crystal	space group	theory	result
P63/mmc MoSe2(0001) on P63mc GaN(10-10), fit 2	-	ML-r2SCAN+rVV10 with HSE06 band edges	conduction offset (film less substrate) -0.99 eV
monoclinic Hf$_2$BiSb	P2$_1$/m, monoclinic	ML-r2SCAN	density 11.6 g/cm³